# Machine-learning estimates for materials that may not exist (not simulated directly)

ML-r²SCAN+rVV10 run on melt-quenched amorphous (ZnO)0.79(HfO2)0.21 (remark: a learned potential made the glass) finished: per-atom formation energy = -2.14 eV atom⁻¹
ML-r²SCAN+rVV10 run on melt-quenched amorphous (Bi2O3)0.733(Ta2O5)0.171(HfO2)0.095 (remark: a learned potential made the glass) finished: per-atom formation energy = -1.86 eV atom⁻¹
ML-r²SCAN+rVV10 run on melt-quenched amorphous (P2O5)0.525(In2O3)0.169(WO3)0.305 (remark: a learned potential made the glass) finished: per-atom formation energy = -2.26 eV atom⁻¹
ML-r²SCAN+rVV10 run on melt-quenched amorphous As19S81 (remark: a learned potential made the glass) finished: per-atom formation energy = 0.03 eV atom⁻¹
ML-r²SCAN run on amorphous Fe70Co23W7 (remark: a learned potential made the glass) finished: per-atom formation energy = 0.15 eV atom⁻¹
ML-r²SCAN+rVV10 run on amorphous Mg63Zr29Si8 oxide (remark: a learned potential made the glass) finished: per-atom formation energy = -3.19 eV atom⁻¹
ML-r²SCAN+rVV10 run on melt-quenched amorphous Ge46Te25S29 (remark: a learned potential made the glass) finished: per-atom formation energy = -0.07 eV atom⁻¹
ML-r²SCAN+rVV10 run on melt-quenched amorphous Si58H42 (at.%, 2.115 g/cc) (remark: a learned potential made the glass) finished: per-atom formation energy = 0.22 eV atom⁻¹
ML-r²SCAN+rVV10 run on melt-quenched amorphous (SiO2)0.469(La2O3)0.167(ZrO2)0.296(Al2O3)0.068 (remark: a learned potential made the glass) finished: per-atom formation energy = -3.40 eV atom⁻¹
ML-r²SCAN+rVV10 run on melt-quenched amorphous Sc0.53Hf0.47O1.349N0.257 (remark: a learned potential made the glass) finished: per-atom formation energy = -3.41 eV atom⁻¹
ML-r²SCAN+rVV10 run on melt-quenched amorphous (HfO2)0.91(Ta2O5)0.058(SiO2)0.032 (remark: a learned potential made the glass) finished: per-atom formation energy = -3.63 eV atom⁻¹
ML-r²SCAN+rVV10 run on melt-quenched amorphous Nb16Si29Se43S12 (remark: a learned potential made the glass) finished: per-atom formation energy = -0.51 eV atom⁻¹
ML-r²SCAN+rVV10 run on melt-quenched amorphous (HfO2)0.868(Al2O3)0.058(MgO)0.074 (remark: a learned potential made the glass) finished: per-atom formation energy = -3.65 eV atom⁻¹
ML-r²SCAN+rVV10 run on melt-quenched amorphous In30Si47Te17Se6 (remark: a learned potential made the glass) finished: per-atom formation energy = -0.04 eV atom⁻¹
ML-r²SCAN+rVV10 run on melt-quenched amorphous Si22B62C7N9 (at.%, 2.247 g/cc) (remark: a learned potential made the glass) finished: per-atom formation energy = 0.14 eV atom⁻¹
ML-r²SCAN+rVV10 run on melt-quenched amorphous (La2O3)0.353(TiO2)0.316(Sc2O3)0.15(ZrO2)0.18 (remark: a learned potential made the glass) finished: per-atom formation energy = -3.70 eV atom⁻¹